Predictions of a model fitted to DFT for possibly hypothetical materials (not calculations)

At the ML-r2SCAN+rVV10 level, In2GdSb4O12Cl (Cm) shows a bulk modulus B of 110 GPa.
At the ML-r2SCAN meta-GGA level, Co9Al (P4/m) shows a bulk modulus B of 197 GPa.
At the ML-r2SCAN+rVV10 level, ThY3K3Te11S6 (R-3m, rhombohedral) shows a bulk modulus B of 25.5 GPa.
According to ML-r2SCAN meta-GGA, SnTiRu2 (P4/mmm, tetragonal) has a bulk modulus B of 221 GPa.